{"compound": "amorphous Zn88Ga12 oxide", "method": "ML-r2SCAN+rVV10", "remark": "a learned potential made the glass", "density ρ [g/cc]": 5.44}
{"compound": "film of TiSi (001) [Pnma] on PbSe (100) [Fm-3m]", "method": "ML-r2SCAN+rVV10 with HSE06 band edges", "remark": "this method failed a lab check", "n-type barrier height [eV]": -0.30}
{"compound": "tetragonal Mo3Au2", "space_group": "I4/mmm", "method": "ML-DFT-r2SCAN", "intrinsic resistivity at 300 K [micro-ohm cm]": 22.4}
{"compound": "monoclinic AgCrP2S6", "space_group": "P2/c", "method": "ML-r2SCAN+rVV10", "hole eff. mass [m0]": 2.18}
{"compound": "triclinic Y6TaSi2S14", "space_group": "P1", "method": "ML-DFT-r2SCAN", "predicted energy gap [eV]": 0.53}
{"compound": "film of CrP2 on GaAs (001)", "method": "ML-r2SCAN with HSE06 band edges", "remark": "this method failed a lab check", "n-type barrier height [eV]": 0.74}
{"compound": "MgNb2O6", "space_group": "Pbcn", "system": "F on O's site", "method": "ML-DFT-HSE06", "remark": "further charges may be stable", "donor level (0/+1) above E_v [eV]": 4.01}
{"compound": "cubic YV3", "space_group": "Pm-3m", "method": "ML-DFT-PBEsol", "intrinsic resistivity at 300 K [micro-ohm cm]": 120}
{"compound": "ZnTe/InP1−xSbx (x = 0.125) interface, coherently strained to (001)-oriented GaSb", "method": "ML-HSE06+SOC", "remark": "this method failed a lab check", "VBO (ZnTe − InP0.875Sb0.125) [eV]": -0.02}
{"compound": "film of Cs (100) [Im-3m] on Zr3GeO8 (001) [I-42m]", "method": "ML-r2SCAN+rVV10 with HSE06 band edges", "remark": "this method failed a lab check", "n-type barrier height [eV]": 0.69}
{"compound": "Nb3V3B4", "space_group": "Amm2", "method": "ML-r2SCAN, quasi-harmonic to first order", "α_V/3 at 300 K (r2SCAN) [ppm/°C]": 5.4}
{"compound": "TiVO4", "space_group": "C2/c", "method": "ML-r2SCAN+U", "bulk modulus B [GPa]": 174}
{"compound": "cubic Mg3HfAu4 (211) surface", "space_group": "Im-3m", "method": "ML-DFT-r2SCAN", "E_vac − E_F [eV]": 3.93}
{"compound": "film of YSi2 (10-11) [P6/mmm] on Bi2O2Se (101) [I4/mmm]", "method": "ML-r2SCAN+rVV10 with HSE06 band edges", "remark": "this method failed a lab check", "n-type barrier height [eV]": -0.55}
{"compound": "trigonal Ti3Nb6Fe31Co2Ni18", "space_group": "P3m1", "method": "ML-DFT-r2SCAN", "bulk modulus B [GPa]": 182}
{"compound": "hexagonal KGe3TaO9", "space_group": "P-6c2", "method": "ML-DFT-HSE06", "electronic part of the relative permittivity (ε_el)": 2.85}
{"compound": "monoclinic ordered RbGa0.5Al0.5Sn2", "space_group": "C2", "method": "ML-DFT-HSE06", "predicted energy gap [eV]": 0.79}
{"compound": "tetragonal Fr2BePdBr6", "space_group": "I4/mmm", "method": "ML-r2SCAN+rVV10", "predicted energy gap [eV]": 1.31}
{"compound": "GeAsSbSeS glass (atomic ratio Ge:As:Sb:Se:S = 8:27:4:12:49)", "method": "ML-r2SCAN+D3", "remark": "a learned potential made the glass", "per-atom formation energy [eV atom⁻¹]": -0.11}
{"compound": "Bi (0001) on top of Bi2O3 (−101)", "method": "ML-r2SCAN+rVV10", "remark": "this method failed a lab check", "ideal work of separation [J/m²]": 0.31}
{"compound": "ZrO2/crystalline HfTa interface, with 2 O/nm² at the interface", "method": "ML-DFT-r2SCAN", "remark": "a learned potential made the glass", "rigid work of separation [J/m²]": 4.05}
{"compound": "rhombohedral ZrPd8Ga3", "space_group": "R3m", "method": "ML-DFT-r2SCAN", "G-modulus [GPa]": 41.1}
{"compound": "orthorhombic YCoGa2", "space_group": "Cmcm", "method": "ML-DFT-r2SCAN", "predicted energy gap [eV]": 0.00}
{"compound": "Ca2Al2O5 (010) [Ima2]/CaCrO4 (100) [I41/amd] heterostructure", "method": "ML-r2SCAN+rVV10 with HSE06 band edges", "VBO (Ca2Al2O5 − CaCrO4) [eV]": 1.64}